ML estimates

crystal & space group & system & method & remark & result \\
\hline
amorphous Si62Ta23Ba15 oxide & - & - & ML-r2SCAN+rVV10 & a learned potential made the glass & formation energy -3.06 eV/atom \\
h-BN monolayer supported on Mo(111) & - & - & ML-r2SCAN+rVV10 & - & unrelaxed work of separation 0.52 J/m² \\
La4Ru3 & I-43d & (321) surface & ML-r2SCAN & - & surface energy 0.90 J/m² \\
β-Al$_{0.75}$In$_{0.5}$Ga$_{0.75}$O$_{3}$–β-AlGaO$_{3}$ heterointerface on a (010) β-Al$_{0.5}$Ga$_{1.5}$O$_{3}$ substrate & - & - & an ML model of a dielectric-dependent hybrid + spin-orbit coupling & this method failed a lab check & electron barrier from the first layer into the second 1.24 eV \\
yttrium disilicate (Y$_{2}$Si$_{2}$O$_{7}$) & P2$_{1}$/c & interstitial Y diffusion, ion charge: 3, path: the easiest & ML-HSE06 on a learned potential's paths & - & migration barrier 1.61 eV \\
Pd$_{2}$AgAl$_{3}$Sb$_{2}$P$_{6}$(112) surface & I-42m & - & ML-PBEsol & - & surface energy 0.87 J/m² \\
InICl2 & C2/m & - & ML-HSE06 & - & electronic permittivity 3.63 \\
Sn$_{3}$Mg$_{7}$Tl$_{4}$ & C2/c & - & ML-r2SCAN & - & bulk modulus 40.7 GPa \\
PdRh$_{2}$Mg$_{4}$ & P-1 & - & ML-HSE06 & - & estimated band gap 0.00 eV \\
silicon aluminum calcium oxynitride glass (Si$_{0.63}$Al$_{0.23}$Ca$_{0.14}$O$_{1.335}$N$_{0.273}$) & - & - & ML-r2SCAN with HSE06's shift & a learned potential made the glass; this method failed a lab check & estimated Tauc gap 5.87 eV \\
VPt/BAs(110) interface & - & - & ML-r2SCAN with HSE06 band edges & this method failed a lab check & electron barrier 1.47 eV \\
ZnCd3Te4 & P-43m & Te on Zn's site & ML-HSE06 & further charges may be stable & transition level above valence band (+1/0) 0.46 eV \\
HgZnS (Hg content 50%)–GaAs heterointerface on a (001) In$_{0.25}$Ga$_{0.75}$As substrate & - & - & ML-HSE06 + spin-orbit coupling & this method failed a lab check & electron barrier from the first layer into the second 0.57 eV \\
LiFeN(100) surface & Pnma & - & ML-r2SCAN & - & adsorption energy of H by r2SCAN -0.10 eV \\
BaSb$_{2}$F$_{12}$ bilayer & - & - & ML-r2SCAN+rVV10 & this method failed a lab check & work of separation 0.284 J/m² \\
Sr2Ca3V3O13 & P-6 & - & ML-HSE06 & - & estimated band gap 3.96 eV \\